Machine-learning estimates (not calculations):

When Pt2Ga3 on In2AsP(110) is calculated with ML-r²SCAN, the interfacial energy is 0.7 J m-2.

We ran ML-HSE06 on a BiK3O(001) slab (C2/m, monoclinic) (from the bulk band edges) and found that its E_vac − E_VBM is 2.3 eV.